# Estimates from a network trained on simulations for known or invented materials

At the ML-r2SCAN meta-GGA level, the (12-32) surface of Ba₄HfO₆ (R-3c) shows a surface energy of 0.8 J/m².

According to ML-r2SCAN+rVV10, CdSn3As2 (P3m1) has a formation energy of 0.0 eV per atom.

According to ML-r2SCAN meta-GGA, Mg₄SiGeO₈ (P-42m) (temperature: 300) has a mean lattice thermal conductivity with one isotope of each element at 300 K by the Boltzmann equation in r2SCAN of 17 W/(m K).

At the ML-HSE06 with spin–orbit coupling level, In0.5Ga0.5P/Al0.25Ga0.75As0.375P0.625 on GaAs(001) (remark: this method failed a lab check) shows a hole barrier from the first layer into the second of -0.2 eV.

According to ML-r2SCAN meta-GGA, amorphous 81.7SiO₂-10.1La₂O₃-8.3Al₂O₃ (mol%) (remark: a learned potential made the glass) has a static dielectric constant of 7.2.

At the ML-r2SCAN meta-GGA level, the a-SiO₂/a-HfO₂ interface with Nd–Be oxide interlayer (cation ratio 75:25) (remark: a learned potential made the glass; this method failed a lab check; the HfO2 is largely crystalline) shows a threshold shift of -0.46 V.

According to ML-r2SCAN meta-GGA, the (001) surface of Ra₈P₄SeS (P4/mmm) has a surface energy of 0.3 J/m².

At the ML-r2SCAN+rVV10 level, Ga6TeSe2S12 (R-3m) shows an estimated band gap of 0.7 eV.

At the ML-HSE06 with spin–orbit coupling level, In0.1875Ga0.8125N/GaN on AlN(10−10) (remark: this method failed a lab check) shows an electron barrier from the first layer into the second of 0.6 eV.

At the ML-HSE06 with spin–orbit coupling level, the GaAs₁₋ₓPₓ (x = 0.0625)–In₀.₁₂₅Al₀.₈₇₅As₀.₆₈₇₅P₀.₃₁₂₅ heterointerface (substrate: AlAs₀.₄₃₇₅P₀.₅₆₂₅(001)) (remark: this method failed a lab check) shows an electron barrier from the first layer into the second of -0.2 eV.

According to ML-r2SCAN+U and HSE06, LiMn₂P₃O₁₀ (P2₁/m) has a static dielectric constant of 8.

According to ML-r2SCAN meta-GGA, CsRb₂Ba₂Ge₂O₄F₇ (C2/m) (remark: without LO-TO splitting) has a highest zone-center phonon of 781 cm⁻¹.

According to ML-r2SCAN meta-GGA, AlZrTe (I4/mmm) has an estimated band gap of 0.0 eV.

According to ML-r2SCAN meta-GGA, the H–N exchange defect in C₁₀H₁₂N₆O₂ (P2₁/c) (charge: 0) has an energy to exchange two nearby atoms of 0.7 eV.

At the ML-r2SCAN+U and PBEsol+U level, Ba₆Co₃FeO₁₂ (C2) shows an electronic permittivity of 5.7.

At the ML-r2SCAN+rVV10 with HSE06 band edges level, I4/mmm TiAl3(001) on R3m Ga3PO7(11-20), fit 2 (remark: this method failed a lab check) shows an electron barrier of 0.8 eV.

At the ML-r2SCAN+rVV10 level, the BaSb₂F₁₂ homobilayer (remark: this method failed a lab check) shows a work of separation of 0.28 J/m².

At the ML-r2SCAN+rVV10 level, amorphous 81SiO₂·19HfO₂ (remark: a learned potential made the glass) shows a formation energy of -3.1 eV/atom.

According to ML-DFT-LDA, the (001) surface of Be₃Ga₃N₅ (P-1) has a surface energy of 1.4 J/m².

According to ML-r2SCAN meta-GGA, GdAuO (P4/nmm) has a formation energy of -2.4 eV per atom.

At the ML-r2SCAN+rVV10 level, the WSi₂(110) [I4/mmm]/NaBr(100) [Fm-3m] interface (remark: this method failed a lab check) shows a work of separation of 0.5 J/m².

According to ML-r2SCAN meta-GGA, Li₂Ca₂SrAl₄F₂₀ (P2₁/c) has a hole mass of 26 m_e.

At the ML-HSE06 hybrid DFT level, C₇H₇CaINO₂ (P2₁/c) shows an estimated band gap of 3.8 eV.

At the ML-r2SCAN+rVV10 level, TaGa₃₁Sb₈As₂₄ (R3m) shows an estimated band gap of 0.3 eV.

At the ML-r2SCAN+rVV10 level, Ca₃U₂ZrS₉ (P4₂/m) shows an electron effective mass of 5 electron masses.

At the ML-r2SCAN meta-GGA level, Ca₃ZrTi₂O₉ (P2₁/c) shows an electronic permittivity of 5.1.

According to ML-r2SCAN+rVV10 with HSE06 band edges, the rock salt-structured NaCl(001)/Os(0001) interface has an electron barrier of 3.3 eV.

According to ML-r2SCAN+rVV10, the (10-10) surface of LiNF6·3H2O (P63mc) has an ionization energy of 8.1 eV.

According to ML-r2SCAN+rVV10, amorphous Si62H38 at 2.090 g/cm³ (remark: a learned potential made the glass) has a formation energy of 0.2 eV/atom.

According to ML-r2SCAN+rVV10 with HSE06 band edges, P-421m AgYTe2(100) on F-43m SiC(111)B has a valence offset (film less substrate) of 1.5 eV.

According to ML-SCAN, Y₃SbO₆ (R3) has an estimated band gap of 3.1 eV.

At the ML-r2SCAN meta-GGA level, KNaCr₄N₈ (P-3m1) shows a formation energy of -0.4 eV per atom.